Estimates from a network trained on simulations for possibly hypothetical materials (not calculations)

| compound | space group | functional | remark | predicted excess of the optical onset over the energy gap [eV] |
|---|---|---|---|---|
| Rb3TbMo2O6 | C2/m | ML-r2SCAN+U shifted to the HSE06 gap | 4f levels left out | 0.287 |